Values estimated by a neural network.

With ML-r2SCAN+U, we obtain for the (0001) surface of AgCoO2 (P63/mmc) (from the bulk band edges) a valence band maximum below the vacuum level of 4.28 eV.
Calculations on the (021) surface of GdBO3 (Cmcm) (from the bulk band edges) with ML-HSE06 yield a valence band maximum below the vacuum level of 7.61 eV.
Calculations on the orthorhombic BaCuS3Y(101) surface (Pnma, No. 62) (from the bulk band edges) with ML-HSE06 yield a valence band maximum below the vacuum level of 5.81 eV.
With ML-r2SCAN, we obtain for the (101) facet of tetragonal silver aluminium selenide (AgAlSe2) (I-42d, No. 122) (from the bulk band edges) a valence band maximum below the vacuum level of 5.93 eV.
With ML-HSE06, we obtain for the monoclinic CaMoNd2O6(010) surface (P21/c, No. 14) (from the bulk band edges) (remark: 4f levels left out) a valence band maximum below the vacuum level of 4.46 eV.
Calculations on the monoclinic GaRb3Se3(001) surface (C2/m, No. 12) (from the bulk band edges) with ML-HSE06 yield a valence band maximum below the vacuum level of 4.56 eV.
Calculations on the (011) surface of Si(SeO3)2 (P21/c) (from the bulk band edges) with ML-r2SCAN yield a valence band maximum below the vacuum level of 8.02 eV.
With ML-HSE06, we obtain for the orthorhombic AlCaInSe4(111) surface (Cmcm, No. 63) (from the bulk band edges) a valence band maximum below the vacuum level of 6.03 eV.